# Approximate values from a learned model for real and hypothetical materials (not first-principles results)

[ML-r2SCAN+rVV10 with HSE06 band edges] CaCdSSe (#160), Sb incorporated on the Se sublattice, at the allowed chemical potentials that minimize its formation energy (remark: further charges may be stable): formation energy (E_F = E_g/2) = 1.43 eV
[ML-DFT-r2SCAN] Be32NiTe32 (R3m), (11-20) surface: ionization potential = 5.01 eV
[ML-r2SCAN+U] BaSrCoWO6 (#1) (remark: without LO-TO splitting): highest Γ-point phonon frequency = 831 cm^-1
[ML-r2SCAN+rVV10] HfSi(210) [Pnma]/SrCaSi(100) [Pnma] stack (remark: this method failed a lab check): work of separation = 1.21 J/m2